Output of a DFT surrogate (not calculations)

Crystal & Space group & Theory & ε_2^inter(5 eV) \\
\hline
Ba4NiPt3 & No. 25 & ML-r2SCAN & 4.96 \\
Y6CaAl5 & No. 65 & ML-r2SCAN & 4.34 \\
Mg2Cu2Si & No. 166 & ML-r2SCAN & 5.30 \\
YPtSnSb & P21/m & ML-r2SCAN & 8.38 \\
MnB12 & No. 225 & ML-r2SCAN & 9.9 \\
CoGa2S & No. 166 & ML-r2SCAN & 10.6 \\
Mn2Mo5 & No. 166 & ML-r2SCAN & 14.7 \\
LiAu3Al5 & Imm2 & ML-r2SCAN & 5.05 \\